ML-r²SCAN+rVV10 gives the La–Te exchange defect in Th3P4-type La3Te4 (charge: 0) a close anti-site pair energy of 5.4 eV.
ML-r²SCAN gives the Zr–Ir exchange defect in IrZrAs in F-43m, #216 (charge: 0) a close anti-site pair energy of 4.9 eV.
ML-r²SCAN gives Ni and Sb on each other's sites in Ni3Sb in Pmmn (charge: 0) a close anti-site pair energy of 2.1 eV.
ML-r²SCAN gives Ti and Mg on each other's sites in MgTiO3 in C2/c (charge: 0) a close anti-site pair energy of 1.1 eV.